C18H12CdTe12 (P-1) was studied in ML-r2SCAN+rVV10, where its E_coh (SOC) equals 4.41 eV/atom.

Within ML-r²SCAN, AgGa2AsSe2 (P-1) (at 300 K) is found to have a phononic part of the thermal conductivity of 1.37 W m-1 K-1.

Nd2MgSn2 (Cmmm) was studied in ML-r²SCAN, where its mass per unit volume equals 6.42 g/cm^3.

N incorporated on the Zr sublattice in ZrAuGa (F-43m) (in the growth environment that most promotes this defect) was studied in ML-r2SCAN with HSE06 band edges (remark: further charges may be stable), where its formation energy in the 0 charge state with the Fermi level at the valence band maximum equals 5.52 eV.